* ScN (100) on IrO$_2$ (110): ML-r2SCAN+rVV10 (remark: this method failed a lab check) W$_{sep}$ 1.7 J/m2
* Pm-3m YbIn(100) on Fm-3m MgSe(100): ML-r2SCAN+rVV10 (remark: this method failed a lab check) W$_{sep}$ 1.1 J/m2
* Pm-3m FeCo(110) on Fm-3m Mg2Sn(110): ML-r2SCAN+rVV10 (remark: this method failed a lab check) W$_{sep}$ 2.4 J/m2
* tetragonal HfO$_2$ (001) on GaSb (110): ML-r2SCAN+rVV10 (remark: this method failed a lab check) W$_{sep}$ 0.5 J/m2
* Ta$_2$Ni (110) on SrWO$_4$ (001): ML-r2SCAN+rVV10 (remark: this method failed a lab check) W$_{sep}$ 2.1 J/m2
* Pnma Sr2Si(100) on Fm-3m Rh(110): ML-r2SCAN+rVV10 (remark: this method failed a lab check) W$_{sep}$ 3.1 J/m2
* TiAl$_3$ (112) on rhombohedral Al$_2$O$_3$ (01-12): ML-r2SCAN+rVV10 (remark: this method failed a lab check) W$_{sep}$ 1.4 J/m2
* ZrNi$_3$ (0001) on MgCN$_2$ (11-20): ML-r2SCAN+rVV10 (remark: this method failed a lab check) W$_{sep}$ 1.2 J/m2
* Fm-3m CaO(100) on Fd-3m Si(100), fit 2: ML-r2SCAN+rVV10 (remark: this method failed a lab check) W$_{sep}$ 1.0 J/m2
* WSi$_2$ (001) on tetragonal HfO$_2$ (001): ML-r2SCAN+rVV10 (remark: this method failed a lab check) W$_{sep}$ 1.8 J/m2
* Ge$_3$N$_4$ (10-10) on SrGa$_4$O$_7$ (100): ML-r2SCAN+rVV10 (remark: this method failed a lab check) W$_{sep}$ 2.4 J/m2
* Dy (10-10) on La$_2$O$_2$Te (103): ML-r2SCAN+rVV10 (remark: this method failed a lab check) W$_{sep}$ 1.3 J/m2